Machine-learning estimates, not calculations

Compound; Method; Work of separation [J/m²]
monoclinic TaTe2(20-1) on hexagonal ZrB2(0001); ML-r2SCAN+rVV10; 2.1
Fm-3m Pd(111) on I4/mcm Ir3Si(110); ML-r2SCAN+rVV10; 4.5